According to ML-DFT-r2SCAN, Ga₂BaO₄ (space group No. 36) (remark: without LO-TO splitting) has a highest phonon wavenumber at q = 0 (without LO–TO splitting) of 783 cm⁻¹.
At the ML-DFT-r2SCAN level, TiSr₅RbSb₃O₄F₂₂ (space group No. 140) (remark: without LO-TO splitting) shows a highest phonon wavenumber at q = 0 (without LO–TO splitting) of 853 cm⁻¹.